* FeRu6 (I4/mmm): ML-r2SCAN meta-GGA formation energy from the elements 0.11 eV per atom
* Li$_{6}$GdAl$_{8}$Ir$_{3}$Au (I4/mmm): ML-r2SCAN meta-GGA formation energy from the elements -0.63 eV per atom
* Na$_{2}$LiSc$_{3}$Se$_{6}$ (C2/m): ML-r2SCAN meta-GGA formation energy from the elements -1.83 eV per atom
* AgGaGeSe4 (I-4): ML-r2SCAN meta-GGA formation energy from the elements -0.45 eV per atom